# Predictions of a model fitted to DFT for real and hypothetical materials (not first-principles results)

Crystal  Method  Remark  Electron injection barrier [eV]
film of a-Ge2Ga2O7 on gallium nitride  ML-r²SCAN with hybrid band edges  a learned potential made the glass; this method failed a lab check  0.75
film of a-P0.7Si0.3Se2.35 on germanium  ML-r²SCAN with hybrid band edges  a learned potential made the glass; this method failed a lab check  1.85